# A fitted model's guesses for known or invented materials (not first-principles results)

ML-r2SCAN run on monoclinic Ge₃Bi₂Pt₁₀ [C2, no. 5] finished: bulk modulus B = 158 GPa
ML-r2SCAN, quasi-harmonic to first order run on cubic CdHg₂At₆ [Pa-3, no. 205] finished: α_V/3 at 300 K (r2SCAN) = 21 ppm/°C